Estimates from a network trained on simulations for known or invented materials

We ran ML-r2SCAN with HSE06's shift on non-crystalline Sc₀.₄Ge₀.₃Zr₀.₃O₁.₈ (remark: a learned potential made the glass; this method failed a lab check) and found that its predicted Tauc band gap is 5.26 eV.
We ran ML-r2SCAN with HSE06's shift on amorphous Sb50Zn32Ti18 oxide (remark: a learned potential made the glass; this method failed a lab check) and found that its predicted Tauc band gap is 3.32 eV.
We ran ML-r2SCAN with HSE06's shift on non-crystalline Ge₂₂Sb₉Se₆₉ (remark: a learned potential made the glass; this method failed a lab check) and found that its predicted Tauc band gap is 1.69 eV.
When non-crystalline S₁₁Sb₇Se₄₂Zr₄₀ is calculated with ML-r2SCAN with HSE06's shift (remark: a learned potential made the glass; this method failed a lab check), the predicted Tauc band gap is 2.01 eV.